A fitted model's guesses for known or invented materials (not simulated directly)

When Pnma YAlO3(100) on P-3m1 SrMg2Bi2(0001) is calculated with ML-r2SCAN+rVV10 with HSE06 band edges, the valence offset (film less substrate) is -4.85 eV.

When Ga$_{3}$Tl on an a-Al$_{2}$O$_{3}$ substrate is calculated with ML-r²SCAN (remark: a learned potential made the glass), the unrelaxed work of separation is 0.46 J/m².

When rhombohedral C$_{36}$H$_{34}$O$_{2}$ (#155) is calculated with ML-r²SCAN, the mean electron mass is 6.4 electron masses.

When monoclinic Ba$_{6}$Ca$_{4}$V$_{6}$O$_{25}$ (#7) is calculated with ML-r²SCAN, the bulk modulus is 67 GPa.

When hexagonal PtGa$_{2}$AsS$_{4}$ (#180) is calculated with ML-r²SCAN, the bulk modulus is 67 GPa.

When amorphous Si58H32N10 at 2.060 g/cm³ is calculated with ML-r²SCAN (remark: a learned potential made the glass), the static dielectric constant is 11.0.

When a F-for-S substitution ($\mathrm{F_{S}}$) in rhombohedral LuAgS$_{2}$ (#166) is calculated with an ML model of the study of a defect (r2SCAN+rVV10, against HSE06's band edges) (remark: further charges may be stable), the defect's formation energy in mid-gap, under the growth that favours it is 1.72 eV.

We ran ML-r2SCAN with HSE06 band edges on the YS/ZnO (0001) interface (remark: this method failed a lab check) and found that its electron barrier is -0.19 eV.

We ran ML-r2SCAN with HSE06 band edges on a B-for-Cu substitution in SrCuSF (P4/nmm) (remark: further charges may be stable) and found that its transition level above valence band (+1/0) is 1.23 eV.

When the (110) surface of Pb4Hf2Sb2O13 (Imm2) is calculated with ML-r2SCAN+rVV10, the surface energy is 1.30 J/m².

When the (011) surface of YScMn5Si2 (Pm) is calculated with ML-r²SCAN, the surface energy is 1.64 J/m².

When Li3TlF6 (P-3c1) is calculated with ML-r²SCAN, the mean electron mass is 0.92 electron masses.

We ran ML-r2SCAN+U on triclinic Ba$_{4}$FeSnMo$_{2}$O$_{12}$ (#2) and found that its energy of formation is -2.58 eV per atom.

When orthorhombic RbSr$_{14}$Mg$_{9}$Zn$_{21}$Cd$_{2}$As$_{31}$ (#46) is calculated with ML-r2SCAN+rVV10, the shear modulus is 34.5 GPa.

We ran ML-r2SCAN+rVV10 on a-Zr–Se–S (37 at.% Zr, 24 at.% Se and 39 at.% S) (remark: a learned potential made the glass) and found that its density is 4.82 g/cm³.

We ran ML-r²SCAN on a neutral Zn monovacancy ($\mathrm{V_{Zn}}$) in orthorhombic CaRhZn$_{2}$ (#63) (zinc chemical potential at its upper limit) and found that its defect formation energy is 1.36 eV.

We ran ML-r2SCAN+rVV10 with HSE06 band edges on Al(111) on LaScO3(100) (orthorhombic perovskite structure) and found that its electron barrier is 1.70 eV.

When a single tin impurity atom in cubic Nb (#229) is calculated with ML-r²SCAN, the heat of solution from its element is -0.80 eV.

When Fe3V(PO4)6 (R3) is calculated with ML-r2SCAN+U, the plasma frequency is 0.60 eV.

When monoclinic Ca$_{4}$RuZn (#15) is calculated with ML-r²SCAN, the energy of formation is -0.06 eV per atom.

When orthorhombic Y$_{9}$Ho$_{6}$Te$_{5}$Se$_{15}$ (#47) is calculated with ML-r²SCAN, the energy of formation is -2.03 eV per atom.

When a monoclinic Ga$_{8}$Al$_{4}$PtSb$_{11}$(010) slab (#8) is calculated with ML-RPBE, the adsorption energy of OH by RPBE is -0.57 eV.

We ran ML-r²SCAN on a-ZnGaTaZrO$_{x}$ (Zn:Ga:Ta:Zr = 49:26:14:11) (remark: a learned potential made the glass) and found that its static dielectric constant is 15.3.

When a tetragonal K$_{2}$ZnGeTe$_{4}$(100) slab (#121) is calculated with ML-r2SCAN+rVV10, the ionization potential is 5.43 eV.

We ran ML-r²SCAN on trigonal AgPd$_{2}$O$_{3}$ (#164) and found that its shear modulus is 26.2 GPa.

When tetragonal Na$_{2}$Sm$_{2}$Ge$_{3}$O$_{10}$ (#139) is calculated with ML-r²SCAN, the bulk modulus is 134 GPa.

We ran ML-r2SCAN with HSE06 band edges on an In-for-Cd substitution ($\mathrm{In_{Cd}}$) in tetragonal AgCuCdSiSe$_{4}$ (#82) (in the growth limit that most favours this defect) (remark: further charges may be stable) and found that its formation energy with Fermi level in mid gap is 0.37 eV.

When a dilute Cu solute in Ir (Fm-3m) is calculated with ML-r²SCAN, the heat of solution from its element is 0.48 eV.

We ran ML-r²SCAN on tetragonal Au$_{3}$InSn$_{2}$ (#139) and found that its shear modulus is 16.1 GPa.

When an orthorhombic Zn$_{2}$Si$_{5}$As$_{8}$(010) slab (#36) is calculated with ML-r²SCAN, the ionization potential is 5.10 eV.

We ran ML-r2SCAN, from the Fermi surface on hexagonal Zr$_{2}$TlC (#194) and found that its mean plasma frequency is 3.92 eV.

When a neutral Sr monovacancy ($\mathrm{V_{Sr}}$) in monoclinic Sr$_{2}$Ag$_{2}$Au (#12) (strontium chemical potential at its upper limit) is calculated with ML-r²SCAN, the defect formation energy is 2.12 eV.